# Machine-learning estimates for known or invented materials

AgAuSn4 (I-4m2) was studied in an ML model of the bands' velocities (r²SCAN, with PBEsol's spin-orbit correction), where its plasma energy in r2SCAN equals 6.41 eV.

FeBGe (No. 216) was studied in ML-r²SCAN, where its predicted band gap equals 0.00 eV.